Estimates from a network trained on simulations for known or invented materials (not simulated directly).

| formula | symmetry | case | functional | remark | acceptor level (0/-) above Ev [eV] |
|---|---|---|---|---|---|
| AlN (aluminum nitride) | No. 186 | Ni replacing Al | ML-PBE0 | further charges may be stable | 2.32 |
| Mg6S5Se | No. 12 | N replacing Se | ML-HSE06 | further charges may be stable | 0.48 |
| AgAsO4Sr | No. 63 | Si replacing As | ML-DD-RSH-CAM | further charges may be stable | 2.15 |
| BaAc2O6 | P-31m | Zr on Ac's site | ML-r²SCAN with HSE06 band edges | further charges may be stable | 3.32 |
| ordered CdTe0.2S0.8 | No. 119 | Li replacing Cd | ML-HSE06 | further charges may be stable | 0.10 |
| MgS4Sb2 | No. 62 | Sb monovacancy | ML-r²SCAN+rVV10 with HSE06 band edges | further charges may be stable | 0.53 |
| CdLi2S4Si | No. 31 | S monovacancy | ML-DD-RSH-CAM | further charges may be stable | 4.23 |
| PSrTe3 | No. 14 | C replacing P | ML-r²SCAN+rVV10 with HSE06 band edges | further charges may be stable | 0.39 |
| Cd4NiTe5 (cadmium nickel telluride) | No. 160 | Te-on-Cd antisite | ML-r²SCAN+rVV10 with HSE06 band edges | further charges may be stable | 1.01 |
| Ge2Se3S | Cm | Se vacancy | ML-r²SCAN+rVV10 with HSE06 band edges | further charges may be stable | 1.99 |
| AgAlO7P2 | No. 14 | Al-on-Ag antisite | ML-r²SCAN with HSE06 band edges | further charges may be stable | 4.52 |
| Ba3Ga3As5 (barium gallium arsenide) | No. 167 | As monovacancy | ML-DD-RSH-CAM | further charges may be stable | 1.12 |
| Cs2S4SnTe | No. 140 | K replacing Cs | ML-r²SCAN+rVV10 with HSE06 band edges | further charges may be stable | 2.22 |
| stannite CdCu2GeTe4 | - | Al replacing Ge | ML-r²SCAN+rVV10 with HSE06 band edges | further charges may be stable | 0.02 |
| Cu2MgSiTe4 | No. 121 | Te-on-Cu antisite | ML-r²SCAN+rVV10 with HSE06 band edges | further charges may be stable | 0.86 |
| MgBeSe2 | P3m1 | Be on Se's site | ML-HSE06 | further charges may be stable | 2.71 |
| KTlSeO4 | Pbam | Pb on Tl's site | ML-PBE0 | further charges may be stable | 3.97 |
| ordered Na0.5Li0.5SnN | No. 26 | Ca replacing Na | ML-HSE06 | further charges may be stable | 1.85 |
| AlAs (aluminum arsenide) | No. 216 | vanadium replacing Al | ML-r²SCAN with HSE06 band edges | further charges may be stable | 1.85 |
| S2Sc2Se | No. 71 | N replacing Se | ML-HSE06 | further charges may be stable | 0.25 |
| ordered CdSe0.5S0.5 | No. 115 | N replacing Se | ML-r²SCAN+rVV10 with HSE06 band edges | further charges may be stable | 0.39 |
| BaHfO6RaSn | No. 5 | Al replacing Sn | ML-r²SCAN with HSE06 band edges | further charges may be stable | 1.00 |
| As2Ga4SSi | No. 121 | As-on-S antisite | ML-HSE06 | further charges may be stable | 0.03 |
| MoTe2 | P-6m2 | Nd on Mo's site | ML-HSE06 | further charges may be stable; 4f levels left out | 0.43 |
| GeMg2Se4 | No. 62 | P replacing Se | ML-r²SCAN with HSE06 band edges | further charges may be stable | 1.00 |
| Zr2FePtSb2 | I-42d | Pt vacancy | ML-HSE06 | further charges may be stable | 1.12 |
| O8P2SrZr | No. 2 | Al replacing Zr | ML-HSE06 | further charges may be stable | 1.05 |
| As3BiF8O3Sn | No. 42 | F interstitial | ML-r²SCAN+rVV10 with HSE06 band edges | further charges may be stable | 1.22 |
| Hf2N2S | Immm | As on S's site | ML-r²SCAN with HSE06 band edges | further charges may be stable | 0.99 |
| KTlGa2Te3 | C2/m | N on Te's site | ML-r²SCAN with HSE06 band edges | further charges may be stable | 0.12 |
| PtMo3Se8 (platinum molybdenum selenide) | No. 187 | Se monovacancy | ML-r²SCAN+rVV10 with HSE06 band edges | further charges may be stable | 0.72 |
| MgSc2Se4 (magnesium scandium selenide) | No. 227 | Ge replacing Sc | ML-r²SCAN with HSE06 band edges | further charges may be stable | 1.31 |